Compound & Symmetry & Case & Theory & Remark & Result \\
\hline
Hf2Mg10Ga3Ge3 & #74 & - & ML-DFT-r2SCAN & - & plasma frequency 2.94 eV \\
K2PtO4 & #139 & - & ML-r2SCAN+U+rVV10 & - & shear modulus 25.5 GPa \\
glassy Si0.41Zn0.4W0.19O1.79 & - & - & ML-DFT-r2SCAN & a learned potential made the glass & static dielectric constant 7.6 \\
Ga5C3N & #194 & C_{N} & ML-DD-RSH-CAM & further charges may be stable & transition level above valence band (0/-1) 0.26 eV \\